Estimates, from a fitted model

For each compound: ML-estimated highest optical mode frequency [cm⁻¹]; ML-estimated formation enthalpy [eV/atom]; ML-estimated atomic volume [Å³ per atom]
palladium arsenide (Pd4As): 233, -0.29, 14.79
Al0.1215Co0.0135Ga0.365In0.5P: 411, -0.44, 22.7
CoH24I2N8 [#14]: 3594, -0.34, 10.66
CoSF: 539, -1.3, 13.74
cesium hafnium rhenium fluoride (Cs2Hf0.992Re0.008F6): 584, -3.6, 19.62
CoSe2Br: 286, -0.40, 22.4
Ca0.6Sr1.4MgTeO6: 776, -2.6, 12.40
Gd3Nb4BO16: 1031, -3.3, 12.20
Ca2BaSO6: 1106, -2.9, 14.12
CaH3CSO7 [#76]: 2890, -1.7, 10.49
TaPH2F10: 1791, -2.6, 13.78
MgSb: 243, -0.37, 27.2
Eu6Mn3Nb4Br6O16: 733, -2.8, 17.42
MgAl8Sb4TeO22: 918, -2.6, 11.97
SrCa2WO6: 805, -3.0, 13.47